Properties predicted by machine learning for possibly hypothetical materials.

ML-r2SCAN run on Mg8Ga4AgPd7 (C2/c) finished: estimated band gap = 0.0 eV
ML-DD-RSH-CAM run on monoclinic calcium peroxide (CaO₂) (C2/c, No. 15), N substituting for O (remark: further charges may be stable) finished: (−1/0) thermodynamic transition level above the valence band edge = 4.6 eV
ML-r2SCAN with HSE06's shift run on amorphous Co76Y24 oxynitride with 16% N (remark: a learned potential made the glass; this method failed a lab check) finished: estimated Tauc-plot optical bandgap = 3.5 eV
ML-HSE06+SOC run on AlAs0.6875P0.3125/AlAs0.375P0.625 on In0.125Al0.875As(001) (remark: this method failed a lab check) finished: conduction band step from AlAs₀.₆₈₇₅P₀.₃₁₂₅ to AlAs₀.₃₇₅P₀.₆₂₅ = -0.1 eV